Output of a DFT surrogate for known or invented materials (not simulated directly).

## As45Se43Si12 glass
ML-r2SCAN+D3 results
remark: a learned potential made the glass
energy of formation (E_form): -0.1 eV atom⁻¹